Estimates, from a fitted model

Table. ML-estimated band gap [electron volts].
PtFSe0.92S0.08: 1.2
Tb2GeF2: 0.9
P3Au (Cmcm, orthorhombic): 0.74
YCrSO2: 2.0
CdCs2S2: 3.5
Gd1.9Mn0.1O2Te: 2.1
ZnCsSbS3: 2.5
CoTl3Br5: 2.8
Al2CuSe2O2 (Cccm, orthorhombic): 1.4
YCuSeS: 2.1
GaGeS: 1.7
Na2Ge2O5 (sodium digermanate): 4.9
CoZnTe2: 1.1
CuTi1.53Sn0.47S4: 0.34
NbGdSr2O6: 4.0
In3Br8: 3.5
CaMg2Ge2H16C10: 3.6
Mo3Mg3Nd4Ba6O24: 2.7
LiPbBr1.88Cl1.12: 3.5
CsAuF3: 2.0
Sb3N5: 1.7
TlSbSe1.4S0.6: 1.2
Er0.6Al0.4AgS2: 2.5
Cs6CuTe2O10: 2.5